Approximate values from a learned model for known or invented materials (not first-principles results).

crystal  method  remark  φ<sub>Bn</sub> [eV]
ZrZn<sub>2</sub> contact to GaSb(001)  ML-r2SCAN with HSE06 band edges  this method failed a lab check  0.34